Formula & Symmetry & Case & Method & Remark & Transition level above valence band (0/-1) [eV] \\
\hline
In2S3 & Cc & Zn on In's site & ML-HSE06 & further charges may be stable & 0.46 \\
Li₆NBr₃ & Ibca & vanadium incorporated on the lithium sublattice & ML-DD-RSH-CAM & further charges may be stable & 4.55 \\
SnCdLi₂Te₂S₂ & Fmm2 & vacancy on the lithium sublattice (V_Li) & ML-HSE06 & further charges may be stable & 0.23 \\
K4Ta2S11 & P-1 & F on S's site & ML-DD-RSH-CAM & further charges may be stable & 1.64 \\
Ba2RhTaO6 & I4/m & V on Rh's site & ML-r2SCAN with HSE06 band edges & further charges may be stable & 2.66 \\
PtICN & P63mc & N on I's site & ML-r2SCAN with HSE06 band edges & further charges may be stable & 0.89 \\
CaAl2Si2O8 & P-1 & Mg on Al's site & ML-r2SCAN with HSE06 band edges & further charges may be stable & 2.07 \\
ScAuSn intermetallic & F4̄3m & hydrogen interstitial defect (Hᵢ) & ML-r2SCAN with HSE06 band edges & further charges may be stable & 0.08 \\